Estimates, from a fitted model

# ML-estimated bulk modulus [gigapascals]; ML-estimated formation enthalpy [eV/atom]; ML-estimated thermal conductivity [W/m·K]
EuNiSi3 [I4mm]: 90, -0.60, 20.1
O7Sc2Sn2: 210, -2.85, 3.26
Ce2NiSn8: 65, -0.51, 12.7
Co2Te3: 69, -0.20, 6.2
Co2NdO5: 160, -2.04, 4.10
Au4PtSi8: 130, -0.12, 18.9
Ca2O6SSi: 78, -2.84, 2.16
FeO6TeYb: 150, -2.15, 5.3
GaH5Sr: 27, -0.27, 2.04
Cd2Mn3S5Se3: 54, -0.65, 1.67
O4Sr2Te: 52, -2.47, 1.58
Ho6Co0.2Fe0.8Sb2 [P-62m]: 64, -0.68, 1.51
Al2Be3P6Si3As2: 90, -0.49, 21.9
H3P: 4.7, 0.02, 5.7
F2K2S5Sb2: 18, -1.13, 0.85
B2SnTe4 [R-3m]: 29, -0.07, 1.80
B2Sn: 130, 0.10, 60
Ca12H29O20Ta9: 68, -1.66, 4.83
CLa2S: 80, -1.47, 3.18
Ca0.6Ba0.4F2: 67, -4.22, 3.19
CuDy2O6Sn: 160, -2.72, 2.89
NaPd3: 120, -0.14, 47.3
Te3P2: 28, 0.04, 1.65
I2Li2O9PrSc: 61, -2.08, 1.01